{"formula": "Er3ZrN4", "sg": "Cmmm", "case": "neutral N vacancy, N-rich", "xc": "ML-DFT-r2SCAN", "defect formation energy [eV]": 4.48}
{"formula": "TiGeO4", "sg": "#141", "case": "neutral oxygen vacancy defect, at the O-rich extreme", "xc": "ML-DFT-r2SCAN", "defect formation energy [eV]": 3.27}
{"formula": "Ga2HfO5", "sg": "Cmcm", "case": "neutral O vacancy, O-rich", "xc": "ML-DFT-r2SCAN", "defect formation energy [eV]": 4.90}
{"formula": "Y5AgCuBi", "sg": "#69", "case": "neutral bismuth vacancy defect, at the Bi-rich extreme", "xc": "ML-DFT-r2SCAN", "defect formation energy [eV]": 3.61}
{"formula": "InAl7Sb8", "sg": "#216", "case": "neutral antimony vacancy defect, at the Sb-rich extreme", "xc": "ML-r2SCAN+rVV10", "defect formation energy [eV]": 3.57}
{"formula": "Ba4Sr12YAsS16", "sg": "#2", "case": "neutral sulfur vacancy defect, at the S-rich extreme", "xc": "ML-r2SCAN+rVV10", "defect formation energy [eV]": 5.31}
{"formula": "TlZnBe3F9", "sg": "P-6c2", "case": "neutral F vacancy, F-rich", "xc": "ML-DFT-r2SCAN", "defect formation energy [eV]": 6.29}
{"formula": "Al10InSb12", "sg": "#216", "case": "neutral aluminum vacancy defect, at the Al-rich extreme", "xc": "ML-r2SCAN+rVV10", "defect formation energy [eV]": 2.02}
{"formula": "NbTa3N4", "sg": "Pm-3m", "case": "neutral Ta vacancy, Ta-rich", "xc": "ML-DFT-r2SCAN", "defect formation energy [eV]": -0.57}
{"formula": "Nb5Si3B", "sg": "P63/mcm", "case": "neutral Nb vacancy, Nb-rich", "xc": "ML-DFT-r2SCAN", "defect formation energy [eV]": 2.56}
{"formula": "AgCuZnGeTe4", "sg": "#82", "case": "neutral silver vacancy defect, at the Ag-rich extreme", "xc": "ML-r2SCAN+rVV10", "defect formation energy [eV]": 0.17}
{"formula": "Bi4CS", "sg": "#10", "case": "neutral bismuth vacancy defect, at the Bi-rich extreme", "xc": "ML-DFT-r2SCAN", "defect formation energy [eV]": 0.67}
{"formula": "Ag2CuAuO4", "sg": "Immm", "case": "neutral Cu vacancy, Cu-rich", "xc": "ML-DFT-r2SCAN", "defect formation energy [eV]": 3.00}
{"formula": "K2CuVTe4", "sg": "#70", "case": "neutral copper vacancy defect, at the Cu-rich extreme", "xc": "ML-r2SCAN+rVV10", "defect formation energy [eV]": 1.04}
{"formula": "Cr3NiN", "sg": "#63", "case": "neutral nitrogen vacancy defect, at the N-rich extreme", "xc": "ML-DFT-r2SCAN", "defect formation energy [eV]": 2.59}
{"formula": "Mg3B14O24", "sg": "Cm", "case": "neutral O vacancy, O-rich", "xc": "ML-DFT-HSE06", "defect formation energy [eV]": 5.91}